Estimates from a network trained on simulations for real and hypothetical materials (not calculations)

Calculations on lanthanum diffusing interstitially in LaSb3Te6 (R-3m) (ion charge: 3, path: the easiest) with ML-HSE06 on a learned potential's paths yield an E_mig of 0.98 eV.
Calculations on the (10-10) face of Hf4CAs3 (P63mc) with ML-DFT-r2SCAN yield a work function of 4.14 eV.
Calculations on glassy Si19.7Y16.1Sc3.5O44.3N16.4 with an ML model of a learned potential yield a specific mass of 3.93 g/cm3.
Calculations on an antimony-on-strontium antisite defect in BaSr2Sb2 (Pnma) with ML-r²SCAN with HSE06 band edges (remark: further charges may be stable) yield a transition level ε(+1/0) measured from the VBM of 0.61 eV.
With ML-DFT-HSE06, we obtain for Sr2Ti5CdAgO13 (P1) a predicted energy gap of 1.24 eV.
With ML-r²SCAN+U and HSE06, we obtain for CdZrF6 (Fm-3m) an optical permittivity ε_opt of 1.95.
Calculations on NH2TeF5 (P21) with ML-r²SCAN+rVV10 yield a shear modulus μ of 11.3 GPa.
Calculations on cubic LaMg3 (110)/cubic YPt2 (110) with ML-r²SCAN+rVV10 (remark: this method failed a lab check) yield a work of separation per unit area of 2.98 J/m^2.
With ML-r²SCAN+U, we obtain for a neutral In vacancy in InMoO4 (Cmmm) (In-rich) a defect formation energy of 4.95 eV.
Calculations on glassy Ta16.9Al11.7Ge3.9O67.5 with ML-r²SCAN+rVV10 (remark: a learned potential made the glass) yield a per-atom formation energy of -2.92 eV atom⁻¹.
Calculations on Ti3TaPd (C2/m) with ML-DFT-r2SCAN yield a ΔH_f of -0.21 eV atom⁻¹.
With ML-DFT-r2SCAN, we obtain for ZrIr3B2 (P6/mmm) an intrinsic resistivity at 300 K of 44.9 micro-ohm cm.
With ML-DFT-r2SCAN, we obtain for TaOsSb (F-43m) an optical permittivity ε_opt of 17.3.
With ML-r²SCAN and r²SCAN+rVV10, we obtain for Na3OI (P63/mmc) an optical permittivity ε_opt of 3.19.
With ML-DFT-r2SCAN, we obtain for IrSiPo (C2221) an electron effective mass of 0.52 m₀.
With ML-r²SCAN+U, we obtain for NiSbO(PO4)2 (Pnma) an incompressibility of 63 GPa.
With ML-r²SCAN+rVV10, we obtain for glassy germanium-antimony-tellurium (44 at.% Ge, 13 at.% Sb and 43 at.% Te) (remark: a learned potential made the glass) a Young's modulus of elasticity of 31.3 GPa.
With ML-DFT-r2SCAN, we obtain for the neutral zinc vacancy in Co4PdZn2Al3 (P4/mmm) (Zn-rich) a defect formation energy of 1.44 eV.
With ML-r²SCAN+rVV10, we obtain for Rb3ThCl7 (Cm) a ΔH_f of -2.46 eV atom⁻¹.
With ML-DFT-r2SCAN, we obtain for the (0001) face of V2Os7C (P-6m2) a work function of 5.34 eV.
Calculations on Ga4Ag13Pt24Rh6 (P4/mmm) with ML-DFT-r2SCAN yield a ΔH_f of -0.15 eV atom⁻¹.
Calculations on CoGaGe (P4/nmm) with ML-DFT-r2SCAN yield a predicted energy gap of 0.00 eV.
With ML-r²SCAN with hybrid band edges, we obtain for amorphous Ti0.7P0.3O1.84N0.2 on GaN (remark: a learned potential made the glass; this method failed a lab check) a ΔE_c (barrier for electrons) of 1.06 eV.
Calculations on the Cu(P) alloy at 550 K with ML-DFT-r2SCAN yield a segregation free energy at grain boundaries (ΔF_seg) of -0.87 eV.
Calculations on the (001) face of Al3GaSb4S4O12 (P21) with ML-r²SCAN+rVV10 yield an ionization potential of 6.36 eV.
With ML-DFT-PBEsol, we obtain for the (310) face of PdTa2Ni (Cmc21) an E_surf of 2.51 J/m^2.
With ML-r²SCAN+U and HSE06, we obtain for RaFeCr2O8 (C2/m) a static dielectric constant κ of 10.6.
With ML-r²SCAN+rVV10 with HSE06 band edges, we obtain for trigonal CaZn2As2 (10-11) covered by rhombohedral Sb (0001) (remark: this method failed a lab check) an n-type SBH of 1.24 eV.
With ML-DFT-r2SCAN, we obtain for AgAu2Zn4 (Cmmm) a plasma energy of 6.98 eV.
With ML-r²SCAN+rVV10, we obtain for Cu (111) on orthorhombic perovskite-structured LaScO3 (010) (remark: this method failed a lab check) an interface separation energy of 1.24 J/m^2.
With ML-HSE06 with spin–orbit coupling, we obtain for the Hg0.5Mg0.5Se0.75Te0.25/In0.3125Al0.6875As0.9375P0.0625 heterojunction, pseudomorphic on In0.875Al0.125As(001) (remark: this method failed a lab check) an electron barrier from Hg0.5Mg0.5Se0.75Te0.25 into In0.3125Al0.6875As0.9375P0.0625 of 0.73 eV.
Calculations on β-Al1.5In0.25Ga0.25O3/β-Al0.75In0.5Ga0.75O3 on β-In0.25Ga1.75O3(010) with an ML model of a dielectric-dependent hybrid with spin–orbit coupling (remark: this method failed a lab check) yield a hole barrier from β-Al1.5In0.25Ga0.25O3 into β-Al0.75In0.5Ga0.75O3 of -0.19 eV.